At the ML-HSE06+SOC level, the Ga0.6875Al0.3125As/GaSb0.8125As0.1875 heterojunction grown on InP(001) (remark: this method failed a lab check) shows an E_v(Al0.3125Ga0.6875As) - E_v(GaAs0.1875Sb0.8125) of -0.70 eV.